Estimates from a network trained on simulations for possibly hypothetical materials:

According to ML-r²SCAN+rVV10, a-Ta2O5–TiO2 (70.9 mol% Ta2O5, 29.1 mol% TiO2) (remark: a learned potential made the glass) has a density of 7.05 g/cm^3.
According to ML-r²SCAN+rVV10, AgHg8P14Se [Cm] has a predicted band gap of 0.00 eV.
According to ML-r²SCAN+U, the (11-20) surface of Mg2Mn3O8 [R3m] (from the bulk band edges) has an ionization potential (IP) of 7.16 eV.
According to ML-r²SCAN+rVV10, SrCa5Sb4 [C2/m] (remark: without LO-TO splitting) has a highest optical phonon frequency at Γ of 216 cm^-1.
According to ML-r²SCAN with HSE06 band edges, a Va_In center in LuInF6 [P21/m] (remark: further charges may be stable) has a (0/−) level relative to the valence band maximum of 2.51 eV.
At the ML model of a learned potential level, a-Ge9Si8Sb14Se69 (at.%) shows a density of 4.22 g/cm^3.
At the ML-DFT-PBEsol level, SrMg2ZnGe [I4mm] shows a modulus of rigidity of 33.7 GPa.
According to ML-r²SCAN+U, SnSeO4 (11-1) [P21/c] (from the bulk band edges) has an ionization potential (IP) of 8.15 eV.
At the ML-rev-vdW-DF2 level, Ta6NbNiSe [P4/nmm] shows a predicted band gap of 0.00 eV.
According to ML-r²SCAN+rVV10, Bi2Te2Se [R-3m] has an orientation-averaged linear expansion coefficient α(300 K) of 13.5 ppm/K.
According to ML-DFT-r2SCAN, ScHf6LuN10 [Cm] has a predicted band gap of 1.33 eV.
At the ML-DFT-PBEsol level, ZrIn21Si3C2 [Aea2] shows a modulus of rigidity of 14.0 GPa.
According to ML-r²SCAN+rVV10, LiY4BeCdInTe11 [P-1] has a modulus of rigidity of 13.8 GPa.
At the ML-DFT-r2SCAN level, Zr8Ga3C6 [P2/m] shows a formation energy per atom of -0.86 eV/atom.
According to ML-r²SCAN+D3, amorphous Ge23As7Se70 (remark: a learned potential made the glass) has a ΔEf of -0.13 eV/atom.
According to ML-r²SCAN+rVV10, C11H10Cl2CuIN2Te2 (010) [P-1] (from the bulk band edges) has an ionization potential (IP) of 4.42 eV.